# Machine-learning estimates for known or invented materials (not simulated directly)

Ge1 Se1 Te1 (P2₁/c, no. 14) was studied in ML-r2SCANh, where its formation energy equals -0.19 eV per atom.
Within ML-r2SCAN+rVV10, As3 Cu1 (Pmmm, no. 47) is found to have a shear modulus of 36.1 GPa.
Cr1 O5 Zn2 (P1̄, no. 2) was studied in ML-DFT-r2SCAN, where its static dielectric constant equals 11.9.
Cs1 Hf6 O13 Rb1 (101) (Cm, no. 8) was studied in ML-DFT-r2SCAN, where its ionization energy equals 5.63 eV.